Rough figures, taken from calculations and perturbed at random.

For C for Si in the film (site 2, with 3 Ti and 2 Si as neighbours) at a contact of amorphous Ti0.33Si0.67 on Si, sample 3, we find the approximate r2SCAN (VASP, relaxed) shift of the electron barrier to be 0.00 eV.
For La on Hf's site next to La on Zr's site in HfZrO4 (Pc, an ordered alloy), the approximate r²SCAN metastable transition level above valence band (-1/-2) is 0.34 eV.
For Si0.75Ge0.25 on (110) Si with S substitution for either Ge or Si at the interface (areal density 0.6 × 10¹⁴ cm⁻²) (remark: the alloy is an ordered stand-in), approximate r²SCAN gives the segregation energy (from the interior of Si0.75Ge0.25) as about 0.05 eV.
The value we adopt for the approximate r²SCAN segregation energy (from the interior of Si0.75Ge0.25) of Si0.75Ge0.25 on (001) Si with Pb substitution for either Ge or Si at the interface (areal density 1.69 × 10¹⁴ cm⁻²) (remark: the alloy is an ordered stand-in) is 0.0 eV.
